Every entry in this file is a machine-learned estimate of what the listed functional would return, not a calculated or measured result. Some random noise has been added.

The ML-estimated r2SCAN value of the interfacial segregation energy for interstitial Mo at the V3Si/Ge(110) interface (remark: an idealized interface) is -3.4 eV.
With the ML-estimated HSE06 functional, the interstitial detachment energy (cost of moving the added interstitial far from the cluster, all species neutral) for the complex formed when Ni at an interstitial site joins a monovacancy with one N substituted in its first shell in germanium works out to 2.7 eV.
This section concerns interstitial Ag at the Si(111) face beneath a layer of Ti2In5 (remark: an idealized interface), whose interfacial dopant segregation energy in ML-estimated r2SCAN is about -2.10 eV.
According to ML-estimated HSE06, the binding energy (drop in energy from two distant neutral defects to one neutral pair) for 3C-SiC with one Ag atom in place of a host Si atom sitting right next to the Li-on-Si substitution equals about 0.21 eV.
Property: segregation energy per dopant atom; system: the Cl interstitial at the Ga/Si(001) interface (remark: an idealized interface); ML-estimated r2SCAN value: about -4.6 eV.
Question: For one Sb atom in place of a host O atom directly beside the vanadium-on-Ti substitution in anatase TiO2, what is the defect-pair binding energy (all species neutral, positive for attraction) in ML-estimated HSE06? Answer: 2.1 eV.
This section concerns one Nb atom in place of a host Si atom directly beside Cu occupying one Si site in SiGe, whose pair dissociation energy (energy needed to split the neutral pair into isolated neutral defects) in ML-estimated HSE06 is 1.4 eV.
Estimated segregation energy (best interface site versus semiconductor bulk, negative values favour pile-up) for the Cu_i defect at the In/Si(111) interface (remark: an idealized interface) (ML-estimated r2SCAN): -1.4 eV.
We consider Cl occupying one S site immediately neighbouring substitutional Si on the S site in monolayer MoS2, for which the ML-estimated HSE06 defect binding energy (pair and separate parts all uncharged, positive means bound) is 1.80 eV.
Property: pair binding energy (neutral charge states, negative if unbound); system: a pair of adjacent defects in rutile TiO2 comprising a single Zr atom replacing Ti and the Cl-on-O substitution; ML-estimated HSE06 value: about 1.0 eV.
For Cl at an interstitial site where Ni3Ge (Cu3Au type) meets Si(001) (remark: an idealized interface), the ML-estimated r2SCAN interface segregation energy is about -3.4 eV.
For the segregation energy of the NbAu2/Si(111) interface with a single S atom replacing Si (remark: an idealized interface), ML-estimated r2SCAN yields -2.0 eV.
This section concerns an interstitial Zr atom in the first coordination shell of an interstitial Mn atom in germanium, whose pair binding energy (neutral charge states, negative if unbound) in ML-estimated HSE06 is 1.8 eV.
